# Predictions of a model fitted to DFT (not first-principles results)

Ti4ZnGe2Mo2N6 (Cm)
functional: ML-r2SCAN
vibrational free energy (298 K): 38 meV/atom